Within ML-r2SCAN+rVV10, NaCuSiSe3 (P21/c) is found to have a direction-averaged phonon thermal conductivity of the isotopically pure crystal at 300 K from the Boltzmann transport equation with r2SCAN of 0.72 W m-1 K-1.
Within ML-r2SCAN+rVV10, AlCd2Bi3O8 (Fd-3m) (temperature: 300) is found to have a direction-averaged phonon thermal conductivity of the isotopically pure crystal at 300 K from the Boltzmann transport equation with r2SCAN of 2.21 W m-1 K-1.
Within ML-r2SCAN+rVV10, Ac2Te2S (Cmc21) (temperature: 300) is found to have a direction-averaged phonon thermal conductivity of the isotopically pure crystal at 300 K from the Boltzmann transport equation with r2SCAN of 1.54 W m-1 K-1.
AgCrZrS4 (P2/m) (for T = 300 K) was studied in ML-r2SCAN+rVV10, where its lattice thermal conductivity without isotope scattering equals 1.51 W m-1 K-1.
CsSr3Ca3Mg7P9 (Cmc21) was studied in ML-r2SCAN+rVV10, where its direction-averaged phonon thermal conductivity of the isotopically pure crystal at 300 K from the Boltzmann transport equation with r2SCAN equals 2.47 W m-1 K-1.
Within ML-r2SCAN, Na14Ho13F53 (P1) (for T = 300 K) is found to have a lattice thermal conductivity without isotope scattering of 1.31 W m-1 K-1.
NaInTe2 (I-42d) was studied in ML-r2SCAN+rVV10, where its direction-averaged phonon thermal conductivity of the isotopically pure crystal at 300 K from the Boltzmann transport equation with r2SCAN equals 0.77 W m-1 K-1.
Within ML-r2SCAN+rVV10, CuAlS3 (R-3) (for T = 300 K) is found to have a lattice thermal conductivity without isotope scattering of 7.2 W m-1 K-1.
Rb2Zn2Ge2S4O3 (C2/m) (temperature: 300) was studied in ML-r2SCAN, where its direction-averaged phonon thermal conductivity of the isotopically pure crystal at 300 K from the Boltzmann transport equation with r2SCAN equals 1.04 W m-1 K-1.
Within ML-r2SCAN, Y2Ta2NbInO12 (P2/c) (temperature: 300) is found to have a direction-averaged phonon thermal conductivity of the isotopically pure crystal at 300 K from the Boltzmann transport equation with r2SCAN of 3.3 W m-1 K-1.
Tl2HgSiTe4 (Pmn21) was studied in ML-r2SCAN, where its direction-averaged phonon thermal conductivity of the isotopically pure crystal at 300 K from the Boltzmann transport equation with r2SCAN equals 0.273 W m-1 K-1.
Within ML-r2SCAN, GaGeCN (Pmc21) is found to have a direction-averaged phonon thermal conductivity of the isotopically pure crystal at 300 K from the Boltzmann transport equation with r2SCAN of 169 W m-1 K-1.